Estimates for ideal, clean interfaces

Compound	Functional	Remark	Work of separation [J/m²]
NdSe2 (100) covered by Zr5Te4 (110)	estimated r2SCAN+rVV10	this method failed a lab check: work of separation	0.7